# ML estimates

With ML-r2SCAN, we obtain for Cu₂HgTiS₄ in #111 an estimated energy gap of 1.14 eV.

With ML-r²SCAN+rVV10, we obtain for ML BiOI contacted by Sb(01-12) an unrelaxed work of separation W_sep of 0.27 J m-2.

With ML-r2SCAN, we obtain for Y₃Au₄Ga₂ in #12 a bulk modulus of 98 GPa.

Calculations on amorphous AlCuB (atomic ratio Al:Cu:B = 61:10:29) with ML-r2SCAN (remark: a learned potential made the glass; the modulus is about 15% above a fully relaxed glass's) yield a tensile modulus of 122 GPa.

Calculations on the Si₁₋ₓGeₓ (x = 0.28125)/Ge interface, pseudomorphic on GaAs(001) with ML-HSE06 + spin-orbit coupling (remark: this method failed a lab check) yield a VBM of the first layer relative to the second layer of -0.47 eV.

With ML-r²SCAN with hybrid band edges, we obtain for Ti₀.₉Ba₀.₁O₁.₉ on top of 4H-SiC (remark: a learned potential made the glass; this method failed a lab check) a conduction band offset (insulator relative to the semiconductor) of -0.35 eV.

With ML-HSE06, we obtain for amorphous GeSiSbTeSe (atomic ratio Ge:Si:Sb:Te:Se = 42:15:3:13:27) (remark: a learned potential made the glass) an estimated electronic gap not counting tail states of 1.58 eV.

Calculations on TlU(PO₄)₂ in #81 with ML-r²SCAN+U and HSE06 yield a static dielectric constant ε0 of 13.2.